Source of all values: a machine-learned model estimating the named method's output, not calculations or measurements. Some random noise has been added.

Note that the ML-estimated HSE06 pairing energy (energy cost of separating the pair) for neutral pair from neutral constituents for substitutional ruthenium on the silicon site neighboring interstitial hydrogen in zinc-blende Si0.5Ge0.5 (F-43m, No. 216, ordered alloy structure) is 1.8 eV.
The dopant segregation energy (best interface site relative to the semiconductor interior, negative if the interface is preferred) for one carbon atom in an interstitial position at the interface that Ge (001) forms with PrYO3 (remark: an idealized interface; a learned potential made the glass), according to ML-estimated r2SCAN, is -2.1 eV.
ML-estimated r2SCAN predicts the work of separation after relaxation for the K (110)/MgO (110) interface after the addition of 12.5 atoms/nm² of chlorine (remark: not checked against measurements) to be 0.17 J/m^2.
Modelling a vacancy on the Ga sublattice paired with a Na-on-Ga substitution in alpha-gallium(III) nitride with ML-estimated HSE06, one finds that the binding energy (positive if they attract) (between neutral defects) is about 1.40 eV.
With ML-estimated HSE06, the binding energy (positive if they attract) (between neutral defects) for phosphorus substituting for silicon next to a copper interstitial defect in zincblende Si0.5Ge0.5 (ordered alloy phase) is 0.46 eV.
This section concerns an interstitial palladium atom at the interface that Si (001) forms with Lu0.8Ti0.2O1.6 (remark: an idealized interface; a learned potential made the glass), whose interface segregation energy (referenced to the dopant inside the semiconductor, negative if the best interface site attracts it) in ML-estimated r2SCAN is -0.6 eV.
The ML-estimated r²SCAN+rVV10 functional places the relaxed separation work for Cu (001) bonded to Ta3N5 (110) with 8.9 atoms of carbon per square nanometre in between (remark: this method failed its lab check) at 0.63 J/m^2.
According to ML-estimated HSE06, the binding energy (neutral defects, energy cost of separating the pair) for the magnesium-antimony pair (MgZn–SbZn) in zinc blende ZnSe (No. 216) equals 0.7 eV.
If you need the segregation energy (best interface site versus semiconductor bulk, negative values favour pile-up) for the nitrogen interstitial at the interface between Hf5Ge3 (Mn5Si3 type) and Si (111) (remark: an idealized interface), ML-estimated r2SCAN gives -3.7 eV.
We consider the H_i defect where Al0.6Nd0.4O1.5 meets Si (001) (remark: an idealized interface; a learned potential made the glass), for which the ML-estimated r2SCAN dopant segregation energy (positive if the dopant prefers the semiconductor interior to every interface site) is -0.90 eV.
Result for the La$_{\mathrm{Cu}}$-Pt$_{\mathrm{i}}$ associate in cuprite red copper oxide, ML-estimated HSE06 level, binding energy (positive means attraction) for neutral defects: 1.25 eV.
